Predictions of a model fitted to DFT:

Ra4OCl6 (No. 186) was studied in ML-r²SCAN+rVV10, where its phonon free energy F_ph(298 K) equals -51 meV atom⁻¹.